These calculated values have been blurred a little, so none is exact.

The value we adopt for the approximate PBE0 transition level above valence band (+1/0) of a defect pair of a Zr-on-Hf substitution and a Ta-on-Hf substitution (ZrHf–TaHf) in monoclinic hafnia (P2<sub>1</sub>/c, no. 14) is about 4.23 eV.
The short answer is that the approximate DFT-HSE06 binding energy (positive if they attract) (between neutral defects) for In on Ga's site next to interstitial H in beta-Ga2O3 (C2/m) is 0.03 eV.
If approximate DFT-HSE06 is used for a defect pair of a Mg-on-Ga substitution and a Mg-on-Ga substitution (MgGa–MgGa) in wurtzite gallium nitride (P6<sub>3</sub>mc, no. 186), the resulting transition level below conduction band (-1/-2) is 2.42 eV.
Approximate DFT-r2SCAN puts the segregation energy (from the interior of In0.5Ga0.5As) for In<sub>0.5</sub>Ga<sub>0.5</sub>As on InP(001) with Cl incorporated interstitially at the interface (at a coverage of 1.43 × 10¹⁴ atoms cm⁻²) (remark: a nearly equal site gives another shift) at 0.2 eV.
The predicted shift of the electron barrier for P substituting for Si in atomic layer 1 (site 1, coordinated by 1 Ti, 1 Ge and 2 Si) in sample 3 of an amorphous Ti<sub>0.50</sub>(Si,Ge)0.50 contact on Si<sub>0.5</sub>Ge<sub>0.5</sub>, using approximate r2SCAN (VASP, unrelaxed, cutoff ev: 500, datasets: semicore), is about -0.10 eV.
The entry for the Si<sub>0.75</sub>Ge<sub>0.125</sub>Sn<sub>0.125</sub>/Si heterojunction on Si(110) records the approximate HSE06 + SOC hole barrier from the first layer into the second as 0.74 eV.
The approximate HSE06 + SOC functional places the electron barrier from the first layer into the second for Al0.25Ga0.75P/AlP on Al0.25Ga0.75P(001) at about -0.32 eV.
This section concerns C on O's site next to interstitial K in alpha-quartz SiO2 (P3221) (remark: C_O–K_i(+2) may not be converged), whose transition level above valence band (+2/+1) in approximate DFT-HSE06 is about 1.54 eV.
Approximate HSE06 + SOC electron barrier from the first layer into the second for the GaSb<sub>0.6875</sub>As<sub>0.3125</sub>/InP heterojunction on InP(110): -0.29 eV.
As for a defect pair of a Ge-on-Ga substitution and a B-on-Ga substitution (GeGa–BGa) in wurtzite gallium nitride, the binding energy (positive if they attract) (between neutral defects) with approximate DFT-HSE06 comes out at about 0.6 eV.
We report the approximate r2SCAN (Ansatz, relaxing) segregation energy per defect for the C-segregated Σ5(310) boundary in Ir (interstitial position 1) as about -1.62 eV.
For a system consisting of Al-vacancy-assisted migration of Al-site Cu in fcc aluminum, the approximate DFT-r2SCAN solute-vacancy binding energy (positive if they attract) is 0.07 eV.
The table lists the approximate DFT-r2SCAN segregation energy per defect for a Σ11(113) Ir GB with Si inserted interstitially at position 1 as about -0.67 eV.
We report the approximate DFT-HSE06 binding energy (positive if they attract) (between neutral defects) for a defect pair of a Ga-on-Zn substitution and an Al-on-Zn substitution (GaZn–AlZn) in wurtzite zinc oxide as -0.76 eV.
Within approximate PBE0, the transition level above valence band (+1/0) for a defect pair of a Si-site vacancy and a C-on-Si substitution (VSi–CSi) in beta-silicon nitride (remark: C_Si–v_Si(+1) can rearrange into a lower defect; the host may rearrange around C_Si–v_Si(+1); C_Si–v_Si can rearrange into a lower defect) comes to about 1.78 eV.
For interstitial Cl (Cl<sub>i</sub>) diffusion in monoclinic zirconium dioxide (singly positive) (remark: The r2SCAN search in 96 sites also met a path whose top is at only about 1.2 eV), approximate DFT-HSE06 gives the migration barrier (within the (1 0 0) plane) as about 1.14 eV.
The approximate DFT-r2SCAN value of the transition level above valence band (0/-1) for a defect pair of a Si-site vacancy and a C-on-Si antisite (VSi–CSi) in 4H-silicon carbide (P6<sub>3</sub>mc, no. 186) (remark: C_Si–v_Si can rearrange into a lower defect) is about 1.28 eV.
